Machine-learning estimates, not calculations

orthorhombic Si2N2O, nearest-neighbor pair of O in place of one N atom and Ge in place of one Si atom by surrogate HSE06 (remark: shallow levels aren't counted) -> -1/-3 level, VBM-referenced 6.51 eV
rutile SnO2 (P42/mnm), first-neighbour pair formed by the C_i defect and Be substituting for Sn by estimated HSE06 (remark: shallow levels aren't counted) -> location of ε(+2/0) above the valence band edge 2.62 eV
monoclinic HfO2, first-neighbour pair formed by Co at an interstitial site and one Ca atom in place of a host Hf atom by estimated HSE06 (remark: shallow levels aren't counted) -> transition level above valence band (0/-1) 3.34 eV
rock-salt MgO, Be_Mg-N_O complex by estimated HSE06 (remark: shallow levels aren't counted) -> ε(+4/+3) above the valence band maximum 0.04 eV
β-Si3N4, Si vacancy beside a Ga atom occupying a Si site by surrogate HSE06 (remark: shallow levels aren't counted) -> -1/-2 level, VBM-referenced 1.7 eV
alpha-quartz SiO2 (P3221), interstitial Cu next to interstitial Li by ML-HSE06 (remark: shallow levels aren't counted) -> +2/0 charge-state transition energy above the VBM 4.38 eV
Hf0.5Zr0.5O2 in hafnia's polar orthorhombic form, with Hf and Zr in alternate (001) planes, Mn on Hf's site next to Ta on Hf's site by surrogate HSE06 (remark: shallow levels aren't counted) -> energy of the +2/+1 transition above the valence band top 0.88 eV
monoclinic ZrO2, Ga in place of one Zr atom next to In replacing a Zr atom by surrogate HSE06 (remark: shallow levels aren't counted) -> E(0/-2) − E_VBM 1.38 eV
α-Al2O3, Li_Al substitutional defect paired with the V_Al defect at nearest-neighbour distance by ML-estimated HSE06 (remark: shallow levels aren't counted) -> ε(+1/0) above the valence band maximum 1.07 eV
zinc-blende GaAs (F-43m), Fe-on-Ga substitution in the first coordination shell of an empty Ga lattice site by ML-estimated HSE06 (remark: shallow levels aren't counted) -> thermodynamic 0/-1 level above the valence band 0.32 eV
germanium, empty Ge lattice site as a nearest neighbour of a single Mn atom replacing Ge by ML-predicted HSE06 (remark: shallow levels aren't counted) -> thermodynamic charge transition level (-1/-2) from the valence band 0.43 eV
wurtzite AlN (P63mc), Li_Al-N_i complex by surrogate HSE06 (remark: shallow levels aren't counted) -> 0/-1 ionization level above the VBM 1.96 eV
ZnTe (F-43m), interstitial N next to interstitial O by ML-predicted HSE06 (remark: shallow levels aren't counted) -> +1/0 level, VBM-referenced 0.32 eV
BN (F-43m), one Hf atom in place of a host B atom as a nearest neighbour of Mg on the B sublattice by surrogate HSE06 (remark: shallow levels aren't counted) -> ε(+1/0) − E_V 0.45 eV
zinc-blende AlAs, nearest-neighbour pair of Be substituting for Al and substitutional Fe on the Al site by ML-HSE06 (remark: shallow levels aren't counted) -> location of ε(-1/-2) above the valence band edge 1.42 eV
4H-SiC, Sn-on-C substitution with one Be atom in place of a host C atom as its nearest neighbour by ML-HSE06 (remark: shallow levels aren't counted) -> ε(0/-1) referenced to the valence band edge 1.83 eV
diamond cubic Si (Fd-3m), Se_Si substitutional defect as a nearest neighbour of an interstitial Mn atom by ML-HSE06 (remark: shallow levels aren't counted) -> thermodynamic charge transition level (+2/+1) from the valence band 0.18 eV
wurtzite GaN, W at a Ga site beside Sn at a Ga site by ML-predicted HSE06 (remark: shallow levels aren't counted) -> transition level above valence band (+1/0) 3.13 eV
alpha-quartz GeO2 (P3121), 1NN complex of Al on the Ge sublattice with the Si-on-O substitution by surrogate HSE06 (remark: shallow levels aren't counted) -> thermodynamic charge transition level (+3/+2) from the valence band 2.18 eV
wurtzite ZnO (P63mc), interstitial Mn next to interstitial Na by estimated HSE06 (remark: shallow levels aren't counted) -> +4/+3 level, VBM-referenced 0.21 eV
zinc-blende InP, W_In-Zn_In complex by surrogate HSE06 (remark: shallow levels aren't counted) -> thermodynamic charge transition level (+1/0) from the valence band 0.97 eV
β-Ga2O3, Mo_Ga-Li_i pair by ML-HSE06 (remark: shallow levels aren't counted) -> +2/+1 level relative to the VBM 2.72 eV
C (Fd-3m), single B atom replacing C in the first coordination shell of an interstitial Co atom by ML-estimated HSE06 (remark: shallow levels aren't counted) -> thermodynamic charge transition level (0/-1) from the valence band 5.14 eV
bixbyite Y2O3, Ga atom occupying an Y site paired with a vacancy on the Y site by ML-predicted HSE06 (remark: shallow levels aren't counted) -> transition level above valence band (0/-1) 1.92 eV